orthorhombic Ag2SrGeS4(010) in #23 was studied in ML-r2SCAN, where its specific surface energy equals 0.30 J m-2.